Ba₄Zn₃Sn₄RhAu₈ (space group I4̄m2) | ML-r²SCAN | K_0 67 GPa
Zr3Rh4Ga8 (space group P-6m2) | ML-r²SCAN | formation energy -0.70 eV atom⁻¹
MgCuIn (113) (space group P4₂/mmc) | ML-r²SCAN | surface energy σ 0.95 J m-2
niobium(110)/tin dioxide (101) stack | ML-r²SCAN+rVV10 with HSE06 band edges | n-SBH -0.33 eV